Machine-learning estimates, not calculations

Q: What does ML-predicted r²SCAN+rVV10 give for RuGa2(001) [Fddd] with a Sr(0001) [P63/mmc] overlayer (remark: this method failed a lab check: work of separation)?
A: The work of separation is 2.1 J/m².

Q: What does ML-predicted r²SCAN+rVV10 give for BaGeF6(01-12) [R-3m] with a MoO2(101) [P42/mnm] overlayer (remark: this method failed a lab check: work of separation)?
A: The work of separation is 1.1 J/m².

Q: What does ML-predicted r²SCAN+rVV10 give for AlAs(110) [F-43m] with a Mn5Ge3(10-10) [P63/mcm] overlayer (remark: this method failed a lab check: work of separation)?
A: The work of separation is 1.3 J/m².

Task: estimate the ML-predicted r²SCAN+rVV10 result for LaBr3(10-10) [P63/m] with a CuAu3(100) [Pm-3m] overlayer (remark: this method failed a lab check: work of separation).
Answer: work of separation 0.5 J/m²

Q: What does ML-predicted r²SCAN+rVV10 give for Pb(111) [Fm-3m] with a Ni2In3(0001) [P-3m1] overlayer?
A: The work of separation is 1.4 J/m².

Task: estimate the ML-predicted r²SCAN+rVV10 result for Fm-3m Mg2Sn(110) on I-42d AgAlTe2(101).
Answer: work of separation 0.8 J/m²

Task: estimate the ML-predicted r²SCAN+rVV10 result for BaSiO3(001) [P212121] with a BeTe(100) [F-43m] overlayer.
Answer: work of separation 1.3 J/m²

Task: estimate the ML-predicted r²SCAN+rVV10 result for Cu2SiS3(010) [Cc] with a RbDyS2(10-14) [R-3m] overlayer.
Answer: work of separation 0.6 J/m²